# Approximate values from a learned model for materials that may not exist

Mg0.625Cd0.375Te/Cd0.5Hg0.5Te heterostructure, pseudomorphic on CdTe(001)
functional: ML-HSE06 with spin–orbit coupling
remark: this method failed a lab check
Ev(Cd0.375Mg0.625Te) - Ev(Hg0.5Cd0.5Te): -0.64 eV

In0.125Al0.875Sb/In0.375Al0.625As0.25Sb0.75 on GaSb(001)
functional: ML-HSE06 with spin–orbit coupling
remark: this method failed a lab check
Ev(In0.125Al0.875Sb) - Ev(In0.375Al0.625As0.25Sb0.75): 0.02 eV

MgTe0.1875S0.8125/Al0.3125Ga0.6875As0.625Sb0.375 heterostructure, pseudomorphic on Hg0.5Mg0.5S(110)
functional: ML-HSE06 with spin–orbit coupling
remark: this method failed a lab check
Ev(MgS0.8125Te0.1875) - Ev(Al0.3125Ga0.6875As0.625Sb0.375): -1.82 eV

AlSb/In0.0625Al0.9375As0.5625Sb0.4375 heterostructure, pseudomorphic on InP(001)
functional: ML-HSE06 with spin–orbit coupling
remark: this method failed a lab check
Ev(AlSb) - Ev(In0.0625Al0.9375As0.5625Sb0.4375): 0.51 eV

InAs/GaAs on InP(110)
functional: ML-HSE06 with spin–orbit coupling
remark: this method failed a lab check
Ev(InAs) - Ev(GaAs): 0.08 eV

AlSb0.625As0.375/In0.3125Al0.625Ga0.0625As0.375Sb0.625 heterostructure, pseudomorphic on InP(001)
functional: ML-HSE06 with spin–orbit coupling
remark: this method failed a lab check
Ev(AlAs0.375Sb0.625) - Ev(In0.3125Al0.625Ga0.0625As0.375Sb0.625): -0.28 eV

Al0.9375Ga0.0625As0.875Sb0.125/GaAs heterostructure, pseudomorphic on Ge(110)
functional: ML-HSE06 with spin–orbit coupling
remark: this method failed a lab check
Ev(Al0.9375Ga0.0625As0.875Sb0.125) - Ev(GaAs): -0.25 eV

InSb/CdSe0.3125Te0.6875 on InAs(001)
functional: ML-HSE06 with spin–orbit coupling
remark: this method failed a lab check
Ev(InSb) - Ev(CdSe0.3125Te0.6875): 1.01 eV

InAs/GaSb0.8125As0.1875 heterostructure, pseudomorphic on GaSb(110)
functional: ML-HSE06 with spin–orbit coupling
remark: this method failed a lab check
Ev(InAs) - Ev(GaAs0.1875Sb0.8125): -0.55 eV

In0.1875Ga0.8125As0.375P0.625/GaAs0.875Sb0.125 on GaAs(001)
functional: ML-HSE06 with spin–orbit coupling
remark: this method failed a lab check
Ev(In0.1875Ga0.8125As0.375P0.625) - Ev(GaAs0.875Sb0.125): -0.45 eV

Al0.8125In0.1875As/In0.375Al0.625As0.125P0.875 heterostructure, pseudomorphic on GaAs(001)
functional: ML-HSE06 with spin–orbit coupling
remark: this method failed a lab check
Ev(In0.1875Al0.8125As) - Ev(In0.375Al0.625As0.125P0.875): 0.37 eV

AlAs0.25P0.75/Al0.4375Ga0.5625As0.75P0.25 on GaAs(110)
functional: ML-HSE06 with spin–orbit coupling
remark: this method failed a lab check
Ev(AlAs0.25P0.75) - Ev(Al0.4375Ga0.5625As0.75P0.25): -0.49 eV

Mg0.5625Zn0.4375Se/Ga0.6875In0.3125P heterostructure, pseudomorphic on InP(110)
functional: ML-HSE06 with spin–orbit coupling
remark: this method failed a lab check
Ev(Zn0.4375Mg0.5625Se) - Ev(In0.3125Ga0.6875P): -1.15 eV

MgS/In0.3125Ga0.6875P on GaAs(001)
functional: ML-HSE06 with spin–orbit coupling
remark: this method failed a lab check
Ev(MgS) - Ev(In0.3125Ga0.6875P): -2.08 eV

InAs/InSb0.1875As0.8125 heterostructure, pseudomorphic on GaAs(110)
functional: ML-HSE06 with spin–orbit coupling
remark: this method failed a lab check
Ev(InAs) - Ev(InAs0.8125Sb0.1875): -0.29 eV

Ga0.4375Al0.5625P/AlP heterostructure, pseudomorphic on InP(001)
functional: ML-HSE06 with spin–orbit coupling
remark: this method failed a lab check
Ev(Al0.5625Ga0.4375P) - Ev(AlP): 0.26 eV